Approximate values: calculated results with some random noise added.

For diffusion of the Mg_W-V_W complex in W, we find the approximate DFT-r2SCAN highest transition-state energy among solute hops to be 0.67 eV.
The highest transition-state energy among solute hops that approximate DFT-r2SCAN assigns to diffusion of the S_O-V_O complex in magnesium oxide (MgO) (+2 charge state) is 2.02 eV.
The highest transition-state energy among solute hops that approximate DFT-r2SCAN assigns to diffusion of the Al_Ti-V_Ti complex in Ti (P6_3/mmc, hcp) is about 0.85 eV.
Using approximate DFT-HSE06, we find that the highest transition-state energy among solute hops for diffusion of the S_O-V_O complex in tin oxide (SnO) (P4/nmm, tetragonal, +2 charge state) is 0.1 eV.
In this work, the highest transition-state energy among solute hops for diffusion of the Sn_Zn-V_Zn complex in zinc sulfide (ZnS) (F-43m, zinc-blende, neutral) at the approximate DFT-HSE06 level is 1.5 eV.
Approximate DFT-HSE06 highest transition-state energy among solute hops for diffusion of the O_Si-V_Si complex in SiC (F-43m, 3C, neutral, unpaired electrons: 2) (remark: The search reached its limit of time before it had tried every likely hop, so a lower path is likelier than usual; In r2SCAN the search met a form with two or more host atoms on other elements' sites, 4.7 eV under the path's top; The r2SCAN search in 128 sites also met a path whose top is at only about 6.1 eV; If the spin changes on the way, to 0 unpaired electrons, the barrier in r2SCAN could be as low as 4.90 eV, or lower if opposite spins part; If the spin changes on the way, to 0 unpaired electrons, the barrier in HSE06 could be as low as 5.23 eV, or lower if opposite spins part; In r2SCAN, in the smaller cell, this record's own spin lies at only 5.03 eV at the highest saddle of the path with 0 unpaired electrons): about 7.5 eV.
If approximate DFT-HSE06 is used for Ga migration by the vacancy mechanism in Al2O3 (C2/m, θ-phase, on Al's site, paired with a vacancy of Al, charge -3), the resulting highest transition-state energy among solute hops is 2.73 eV.
The predicted highest transition-state energy among solute hops for Sn migration by the vacancy mechanism in HfO2 (Pca21, polar orthorhombic, on Hf's site, paired with a vacancy of Hf, charge -4) (remark: The r2SCAN search in the smaller supercell gave a path whose top lies 0.5 eV above this path's highest saddle in that same cell; The r2SCAN search in 96 sites also met a path whose top is at only about 2.2 eV), using approximate DFT-HSE06, is 2.67 eV.
The value we adopt for the approximate DFT-r2SCAN highest transition-state energy among solute hops of diffusion of the Zn_Co-V_Co complex in Co (P6_3/mmc, hcp) is about 0.59 eV.
